Approximate values: calculated results with some random noise added.

This section concerns the Si-doped W Σ3(112) grain boundary (tight substitutional site, 2-fold cell), whose segregation energy per defect in approximate r²SCAN (Ansatz, relaxing) is about -0.43 eV.
The activation energy for diffusion that approximate r²SCAN assigns to diffusion of the Mo_Ni-Vac_Ni complex in fcc Ni is about 2.51 eV.
Question: For a carbon–germanium defect pair (C_Ga–Ge_Ga) in wurtzite GaN, what is the pairing energy (energy cost of separating the pair) for neutral defects in approximate HSE06? Answer: 0.68 eV.
The value we adopt for the approximate r²SCAN energy of the highest-lying transition state in which the impurity atom moves of diffusion of the C_O-Vac_O complex in rhombohedral LiTaO3 (neutral charge state) (remark: The lowest form's or the saddle's largest moves, in the smaller cell and then in HSE06, add up to over 0.8 Å, so HSE06's value is less sure) is 1.95 eV.
Turning to Be in place of Ge or Si at the interface of Ge on Si(001) (1.69×10¹⁴ per cm²), the approximate HSE06 dopant segregation energy (interface minus Ge bulk) amounts to 0.26 eV.
Estimated migration barrier along [1 -1 0] for interstitial fluorine (F_i) diffusion in rutile TiO2 (1+ charge state) (remark: At the highest saddle the closed shell isn't the lowest electronic state) (approximate r²SCAN): 2.53 eV.
The predicted valence band offset ΔEv (positive if lower in BN) for boron nitride/magnesium bromide bilayer (remark: this method failed a lab check: barrier for holes), using approximate r²SCAN+rVV10 with HSE06 band edges, is about -1.34 eV.
For the separation work of orthorhombic LaRh (001) on an orthorhombic gadolinium orthogallate (001) substrate (remark: this method failed a lab check: work of separation), approximate r²SCAN+rVV10 yields about 1.88 J/m^2.
Turning to La on Zr's site next to Si on Hf's site in HfZrO4 (Pc, an ordered alloy), the approximate HSE06 (-/0) CTL above the VBM amounts to about 1.38 eV.
The entry for a germanium–zirconium defect pair (Ge_Al–Zr_Al) in α-Al2O3 records the approximate HSE06 pairing energy (energy cost of separating the pair) for EF at midgap as about -0.5 eV.
Density functional theory with approximate r²SCAN puts the solute-vacancy binding energy (positive when binding is favorable) for Mg migration by the vacancy mechanism in Ti (P63/mmc, hcp, on Ti's site, paired with a vacancy of Ti) at about 0.2 eV.
The approximate HSE06 value of the pairing energy (energy cost of separating the pair) for EF at the VBM for As on Si's site next to interstitial F in zinc-blende SiGe (F-43m, an ordered alloy) (remark: As_Si–F_i(+2) can rearrange into a lower defect; F_i(+1) can rearrange into a lower defect; F_i can rearrange into a lower defect) is -0.15 eV.
Q: What is the approximate HSE06 (6-/4-) CTL below the CBM for a nitrogen–nitrogen defect pair (N_i–N_i) in monoclinic HfO2 (P2_1/c, No. 14) (remark: the host may rearrange around N_i–N_i(-4); N_i–N_i(-4) may not be converged; N_i–N_i(-6) can rearrange into a lower defect; N_i–N_i(-6) is lower with its parts further apart; the host may rearrange around N_i–N_i(-6); N_i–N_i(-6) may not be converged)? A: 1.00 eV.
The entry for interstitial Cu at the In0.25Ga0.75N/GaN(0001) interface (0.95 × 10¹⁴ atoms per square centimeter) records the approximate r²SCAN segregation energy from bulk GaN as about -0.40 eV.
